At the ML-r2SCAN meta-GGA level, monoclinic Ti4Pt2Zn5 (P2/m) shows a heat of formation of -0.45 eV atom⁻¹.

According to ML-r2SCAN meta-GGA, MgSnAsP (Cc) has an effective mass of electrons of 0.130 m_0.

According to an ML model of a dielectric-dependent hybrid with spin–orbit coupling, a LaAl0.5Y0.5O3/CaZr0.75Ti0.25O3 heterostructure (substrate: La0.5Y0.5ScO3(001)) (remark: this method failed a lab check) has a VBO (LaAl0.5Y0.5O3 relative to CaZr0.75Ti0.25O3) of 0.27 eV.

According to ML-HSE06 with spin–orbit coupling, In0.3125Ga0.6875As0.375Sb0.625/In0.5625Al0.4375As on InP(001) (remark: this method failed a lab check) has a VBO (In0.3125Ga0.6875As0.375Sb0.625 relative to In0.5625Al0.4375As) of 0.89 eV.

At the ML-r2SCAN meta-GGA level, a Ni_In center in cubic In2O3 (Ia-3) (remark: further charges may be stable) shows a (+/0) thermodynamic transition level above the valence band edge of 1.23 eV.

According to ML-r2SCAN+rVV10 with HSE06 band edges, a F_Se center in monoclinic MnCr2Se4 (C2/m) (in the growth limit that most favours this defect) (remark: further charges may be stable) has a midgap formation energy of 1.28 eV.

At the ML-r2SCAN meta-GGA level, triclinic Sr10Sn3Te2As15Rh20 (P1) shows a bare plasma frequency ωpl of 2.05 eV.

According to ML-r2SCAN+rVV10, 2L-CoMo2N2S2 (remark: this method failed a lab check) has a separation work of 0.372 J/m2.

At the ML-r2SCAN meta-GGA level, a Zr3Au contact on InGaAs2(001) shows an interfacial energy of -0.68 J/m2.

At the ML-r2SCAN meta-GGA level, the vanadium–lanthanum anti-site defect pair in tetragonal La2YV (I4mm) (charge: 0) shows a defect formation energy E_form of a closely spaced antisite pair of 1.44 eV.

At the ML-r2SCAN+rVV10 with HSE06 band edges level, AlN(10−10) (wurtzite type) with an Au(001) overlayer shows an Ec − EF at the interface of 3.43 eV.

At the ML-r2SCAN+U and HSE06 level, monoclinic Gd2MgZrO6 (P21/c) shows a low-frequency dielectric constant of 23.8.

At the ML-r2SCAN+rVV10 level, SnF4 (P2/c) shows an effective mass of electrons of 0.58 m_0.

At the ML-r2SCAN meta-GGA level, trigonal ZrAlBi3O7 (P-3m1) shows a bare plasma frequency ωpl of 3.36 eV.

At the ML-r2SCAN meta-GGA level, a-HfO2 with a Ni3Ir overlayer, interfacial oxygen 7 nm⁻² (remark: a learned potential made the glass) shows a work of adhesion Wad for rigid separation of 2.43 J/m2.

At the ML-r2SCAN with hybrid band edges level, amorphous Nd0.6Sc0.4O1.5 on Si (remark: a learned potential made the glass; this method failed a lab check; 4f levels left out) shows a conduction-edge offset (Nd0.6Sc0.4O1.5 relative to Si) of 1.74 eV.

At the ML-r2SCAN+rVV10 with HSE06 band edges level, ML GeS on a Pt(110) electrode (remark: this method failed a lab check) shows an Ec − EF at the interface of 1.02 eV.

According to ML-r2SCAN+rVV10 with HSE06 band edges, BaWO4(001) (scheelite type) with a Cu(111) overlayer has an Ec − EF at the interface of 2.13 eV.

At the ML-r2SCAN meta-GGA level, triclinic ordered In0.25Ga0.75P (P-1) shows a high-frequency dielectric constant ε∞ of 9.6.

According to ML-r2SCAN+rVV10, rhombohedral BNO3 (R-3) has an isotopically pure average lattice thermal conductivity at room temperature (r2SCAN, BTE) of 7.7 W m⁻¹ K⁻¹.

At the ML-r2SCAN meta-GGA level, the (110) surface of Hf3TiN4 (Cmmm) shows a surface energy per unit area of 2.63 J/m2.

At the ML-r2SCAN+rVV10 level, Y2TeHI3 (C2/m) shows an effective mass of electrons of 0.90 m_0.

According to ML-r2SCAN meta-GGA, orthorhombic Gd2Mg6Zr2O13 (Pnnm) has a hole mass of 4.2 m_0.

According to ML-r2SCAN+U, trigonal TiIr2F9 (P321) (remark: without LO-TO splitting) has a maximum zone-center phonon frequency (no LO-TO splitting) of 639 1/cm.

According to ML-r2SCAN, with HSE06's ε∞, rhombohedral Sr2GeO3 (R-3m) has a low-frequency dielectric constant of 12.1.

According to an ML model of a dielectric-dependent hybrid with spin–orbit coupling, a LaGa0.5Lu0.5O3/SrGeO3 heterostructure (substrate: Ba0.5Sr0.5TiO3(001)) (remark: this method failed a lab check) has a VBO (LaGa0.5Lu0.5O3 relative to SrGeO3) of 0.20 eV.

At the ML-r2SCAN meta-GGA level, monoclinic Y2MgO4 (P21/c) shows a bulk modulus of 135 GPa.

According to ML-HSE06 hybrid DFT, tetragonal Cs2CeI2Cl4 (I4/mmm) has a high-frequency dielectric constant ε∞ of 3.38.

According to ML-r2SCAN+rVV10, tetragonal KAg3Hg2Ge2S8 (P-4) has a hole mass of 0.96 m_0.

At the ML-r2SCAN meta-GGA level, hexagonal ZrIr5 (P-62m) shows a heat of formation of -0.43 eV atom⁻¹.

According to ML-r2SCAN meta-GGA, the (11-20) surface of trigonal Ag2CrO4 (P-3) (from the bulk band edges) has a valence band maximum below the vacuum level of 6.66 eV.

According to an ML model of a dielectric-dependent hybrid with spin–orbit coupling, a LaLuO3/Ba0.5Sr0.5ZrO3 heterostructure (substrate: Ba0.5Sr0.5ZrO3(001)) (remark: this method failed a lab check) has a CBO (Ba0.5Sr0.5ZrO3 relative to LaLuO3) of -1.82 eV.